Rough figures, taken from calculations and perturbed at random

4H-SiC, N_C-P_C pair; approximate HSE06; stabilization energy of the pair in N_C(+1) + P_C(+1) + 2 e⁻ → N_C–P_C(0) 0.51 eV